SrAl4O7 (100) contacted by Gd2BiO2 (001) by ML-r2SCAN+rVV10 with HSE06 band edges (remark: this method failed a lab check; 4f levels left out) → barrier height ΦBn 0.76 eV
CdInAsTe (space group #160), (01-15) face, from the bulk band edges by ML-DFT-HSE06 → ionization potential (IP) 5.36 eV
NbIr on β-Ga2O3(100) by ML-r2SCAN with HSE06 band edges (remark: this method failed a lab check) → barrier height ΦBn 0.34 eV
Si16.8Sc10.3Al9.5O63.4 glass by an ML model of a learned potential → mass density ρm 2.75 g/cm³